Q: What does ML-r²SCAN give for intermetallic Ir$_3$Zn$_2$Ga$_2$ (No. 12)?
A: The permittivity at 633 nm (ε2) is 17.9.

Q: What does ML-r²SCAN give for yttrium tantalum oxide (YTa$_3$O$_9$) (No. 62)?
A: The vibrational free energy (600 K) is -38 meV/atom.